At the ML-r²SCAN level, a neutral O vacancy in Mg5TaAlV3O12 [R-3] shows a ΔM_tot per vacancy of -0.001 Bohr magnetons.
According to ML-r²SCAN, a neutral N vacancy in In9Sb8N [P1] has a ΔM_tot per vacancy of -0.002 Bohr magnetons.
According to ML-r²SCAN, a neutral missing Ca atom (V(Ca)) in Ca2CuAg3 [P63/mmc, No. 194] has a ΔM_tot per vacancy of 0.003 Bohr magnetons.
At the ML-r²SCAN level, a neutral Sn vacancy in CsSnTe2 [C2/m] shows a ΔM_tot per vacancy of -0.003 Bohr magnetons.